Properties predicted by machine learning for known or invented materials (not simulated directly)

Formula  Theory  Φ_Bn [eV]
TiAl(101)/Ga₂O₃(112̄0) (corundum type) interface  ML-r2SCAN+rVV10 with HSE06 band edges  0.19
Ir(111) on Hf-ended SrHfO3(101) (orthorhombic perovskite structure)  ML-r2SCAN+rVV10 with HSE06 band edges  3.20
Re(0001) on Y2O3(110) (bixbyite structure)  ML-r2SCAN+rVV10 with HSE06 band edges  2.15
Au(001)/wolframite-structured MgWO₄(010) interface  ML-r2SCAN+rVV10 with HSE06 band edges  1.54
CoAl(110) on BiOCl(001) (matlockite structure)  ML-r2SCAN+rVV10 with HSE06 band edges  0.03
Ru(0001)/β-NaFeO2-structured LiGaO₂(100) interface  ML-r2SCAN+rVV10 with HSE06 band edges  1.82
Ag(111) on PbWO4(001) (scheelite structure)  ML-r2SCAN+rVV10 with HSE06 band edges  1.20
Ta(110) on Ta2O5(111) (B-type pentoxide structure)  ML-r2SCAN+rVV10 with HSE06 band edges  0.65
Ag(001)/X1 oxyorthosilicate-structured La₂SiO₅(1̄01) interface  ML-r2SCAN+rVV10 with HSE06 band edges  2.81
Cu(111)/scheelite-structured CaMoO₄(001) interface  ML-r2SCAN+rVV10 with HSE06 band edges  0.60
AgMg(110) on Ta2O5(111) (B-type pentoxide structure)  ML-r2SCAN+rVV10 with HSE06 band edges  0.57
Cu₃Au(111)/X1 oxyorthosilicate-structured La₂SiO₅(100) interface  ML-r2SCAN+rVV10 with HSE06 band edges  3.01
In(101)/scheelite-structured PbWO₄(001) interface  ML-r2SCAN+rVV10 with HSE06 band edges  0.95
Rh(111)/In₂O₃(110) (bixbyite type) interface  ML-r2SCAN+rVV10 with HSE06 band edges  0.09
Tl(0001)/HfO₂(001) (baddeleyite type) interface  ML-r2SCAN+rVV10 with HSE06 band edges  1.36
V(110)/sinoite-structured Si₂N₂O(010) interface  ML-r2SCAN+rVV10 with HSE06 band edges  3.57
Be(0001) on Si3N4(0001) (α-silicon nitride structure)  ML-r2SCAN+rVV10 with HSE06 band edges  4.02
CuAu(101) on PbWO4(101) (scheelite structure)  ML-r2SCAN+rVV10 with HSE06 band edges  2.18
CuPd(110) on Na2O(111) (antifluorite structure)  ML-r2SCAN+rVV10 with HSE06 band edges  2.54
Os(0001) on YAlO3(001) (orthorhombic perovskite structure)  ML-r2SCAN+rVV10 with HSE06 band edges  3.67
CuZn(110)/β-YF3-structured YF₃(001) interface  ML-r2SCAN+rVV10 with HSE06 band edges  4.30
Tl(0001) on CaWO4(001) (scheelite structure)  ML-r2SCAN+rVV10 with HSE06 band edges  0.81
Pt(111) on C(111) (diamond structure)  ML-r2SCAN+rVV10 with HSE06 band edges  3.94
Os(0001)/baryte-structured BaSO₄(001) interface  ML-r2SCAN+rVV10 with HSE06 band edges  4.29